- monoclinic Bi4AuLa2 [C2/m]: ML-r²SCAN+rVV10 E_form -0.7 eV per atom
- hexagonal YbCr3Co5B2Ir3 [P6/mmm]: ML-r2SCAN E_form -0.2 eV per atom
- triclinic C6H3B3F9K3 [P-1]: ML-r²SCAN+rVV10 E_form -1.8 eV per atom
- monoclinic MoBi8Y7Ca8Te32 [C2/m]: ML-HSEsol E_form -1.1 eV per atom